Output of a DFT surrogate (not first-principles results)

Mg$_8$Cd$_3$RuS$_{12}$ [P1] by ML-HSEsol => estimated band gap 2.1 eV